{"compound": "amorphous Fe49P24Co23Si4", "method": "ML-DFT-r2SCAN", "remark": "a learned potential made the glass", "energy of formation [eV atom⁻¹]": -0.17}
{"compound": "melt-quenched amorphous Al₁₅C₇₉H₆ (mass density 3.199 g cm⁻³)", "method": "ML-r2SCAN+rVV10", "remark": "a learned potential made the glass", "energy of formation [eV atom⁻¹]": 0.52}
{"compound": "a-Fe₄₉Co₃₇Y₁₄", "method": "ML-DFT-r2SCAN", "remark": "a learned potential made the glass", "energy of formation [eV atom⁻¹]": 0.05}
{"compound": "melt-quenched amorphous Si₀.₅₉Zr₀.₄₁O₀.₈₁₉N₀.₇₈₇", "method": "ML-r2SCAN+rVV10", "remark": "a learned potential made the glass", "energy of formation [eV atom⁻¹]": -2.23}
{"compound": "melt-quenched amorphous 56SnO₂·36TeO₂·8SiO₂", "method": "ML-r2SCAN+rVV10", "remark": "a learned potential made the glass", "energy of formation [eV atom⁻¹]": -1.62}
{"compound": "melt-quenched amorphous Si₁₅Sb₄Se₅₂S₂₉", "method": "ML-r2SCAN+rVV10", "remark": "a learned potential made the glass", "energy of formation [eV atom⁻¹]": -0.22}
{"compound": "melt-quenched amorphous Si₀.₅₁W₀.₄₉O₀.₈₇₉N₁.₀₇₄", "method": "ML-r2SCAN+rVV10", "remark": "a learned potential made the glass", "energy of formation [eV atom⁻¹]": -1.56}
{"compound": "amorphous Si48Ti41Li11 oxide", "method": "ML-r2SCAN+rVV10", "remark": "a learned potential made the glass", "energy of formation [eV atom⁻¹]": -3.05}
{"compound": "a-Fe₆₀Y₂₄Co₁₆", "method": "ML-DFT-r2SCAN", "remark": "a learned potential made the glass", "energy of formation [eV atom⁻¹]": 0.09}
{"compound": "melt-quenched amorphous Ag₁₄Si₂₅Se₆₁", "method": "ML-r2SCAN+rVV10", "remark": "a learned potential made the glass", "energy of formation [eV atom⁻¹]": -0.29}
{"compound": "melt-quenched amorphous Pb₂₆Zn₂₃Ge₁₇Se₃₄", "method": "ML-r2SCAN+rVV10", "remark": "a learned potential made the glass", "energy of formation [eV atom⁻¹]": -0.31}
{"compound": "melt-quenched amorphous 82WO₃·18GeO₂", "method": "ML-r2SCAN+rVV10", "remark": "a learned potential made the glass", "energy of formation [eV atom⁻¹]": -2.14}